Values estimated by a neural network for real and hypothetical materials (not first-principles results)

amorphous N63Lu21La16 oxide by ML-r2SCAN (remark: a learned potential made the glass) → static dielectric constant 11
amorphous Ge43Te34Se23 by ML-r2SCAN (remark: a learned potential made the glass) → static dielectric constant 23
amorphous Ti44Sc30Hf26 oxide by ML-r2SCAN (remark: a learned potential made the glass) → static dielectric constant 24
amorphous Ga82Li18 oxide by ML-r2SCAN (remark: a learned potential made the glass) → static dielectric constant 11
amorphous 28.2B2O3-46.2SiO2-25.6ZrO2 (mol%) by ML-r2SCAN (remark: a learned potential made the glass) → static dielectric constant 5.9
amorphous Zn56In19Ga16Sn9 oxide by ML-r2SCAN (remark: a learned potential made the glass) → static dielectric constant 14
amorphous 35.3Ga2O3-52.9SnO2-11.8In2O3 (mol%) by ML-r2SCAN (remark: a learned potential made the glass) → static dielectric constant 14
a-Si0.51Mg0.49O0.755N0.503 by ML-r2SCAN (remark: a learned potential made the glass) → static dielectric constant 9